Estimated by a model fitted to DFT

Formula, Theory, Remark, Result
Zn(0001) on top of YB2(10−11), ML-predicted r2SCAN+rVV10, "this method has passed no lab check, and failed one on pairs that react", interface separation energy 2.06 J/m2
P3121 BeF2(10-11) on P213 FeSi(100), ML-predicted r2SCAN+rVV10, -, work of separation per unit area 0.82 J/m2